Formula  Symmetry  Case  Functional  Remark  Result
KMnPO4  P-1  (01-1) surface, from the bulk band edges  ML-r2SCAN+U  -  ionization potential 5.16 eV
PdSiS3  #12  Pd_Si defect  ML-hybrid DFT (HSE06)  further charges may be stable  transition level above valence band (0/-1) 0.98 eV